Q: What does ML-r2SCAN and r2SCAN+rVV10 give for C34H28N6O2 (P-1)?
A: The static permittivity is 4.02.

Q: What does an ML model of a dielectric-dependent hybrid + SOC give for AgNbO3/LaScO3 on Ca0.5Pb0.5Sn0.5Ti0.5O3(001) (remark: this method failed a lab check)?
A: The hole barrier from the first layer into the second is 0.81 eV.

Q: What does ML-r2SCAN+rVV10 give for Mn3Nb4Te8Mo2Se (P-42m)?
A: The predicted band gap is 0.00 eV.

Task: estimate the ML-r2SCAN with hybrid band edges result for a Ge0.8Si0.2O2/4H-SiC gate stack (remark: a learned potential made the glass; this method failed a lab check).
Answer: electron barrier 0.52 eV